{"compound": "Nb (100)/1L-GaTe", "method": "ML-r²SCAN+rVV10", "unrelaxed work of separation W_sep [J/m²]": 4.17}
{"compound": "orthorhombic BaYLiTe₃", "space_group": "Cmcm", "method": "ML-r²SCAN+rVV10", "bulk modulus B0 [GPa]": 35.5}